Rough figures, taken from calculations and perturbed at random

Task: estimate the approximate HSE06 result for F on O's site next to Sr on La's site in hexagonal La2O3 in P-3m1 (remark: a level of F_O(0) may be missing).
Answer: binding energy (positive if they attract) (between neutral defects) 4.8 eV